## triclinic WNb2TiMg2O12(001) surface in P1
ML-r²SCAN+rVV10 results
γ_surf: 1.14 J/m2

## MgMn2As2 in P-3m1, (0001) surface
ML-DFT-r2SCAN results
γ_surf: 0.70 J/m2

## orthorhombic Al5Ru6Ti(111) surface in Cmmm
ML-DFT-r2SCAN results
γ_surf: 2.69 J/m2

## monoclinic SnScF7(010) surface in P21/c
ML-DFT-r2SCAN results
γ_surf: 0.57 J/m2

## orthorhombic GaCd2AsS2(110) surface in Pmn21
ML-r²SCAN+rVV10 results
γ_surf: 0.56 J/m2

## monoclinic Cu6BeMnS8(111) surface in Cm
ML-r²SCAN+rVV10 results
γ_surf: 0.69 J/m2

## orthorhombic ordered Na2In2Te3.5Se3.5(310) surface in I222
ML-DFT-r2SCAN results
γ_surf: 0.21 J/m2

## AlSn2I in I212121, (013) surface
ML-DFT-r2SCAN results
γ_surf: 0.32 J/m2

## monoclinic Al9Rh2(10-2) surface in P21/c
ML-DFT-r2SCAN results
γ_surf: 1.38 J/m2

## orthorhombic Pd2IrTa(010) surface in Amm2
ML-DFT-r2SCAN results
γ_surf: 2.22 J/m2

## PtTi4Be5 in P4/mmm, (201) surface
ML-DFT-r2SCAN results
γ_surf: 2.46 J/m2

## orthorhombic ordered In0.5Ga0.5P(210) surface in Pna21
ML-DFT-r2SCAN results
γ_surf: 0.71 J/m2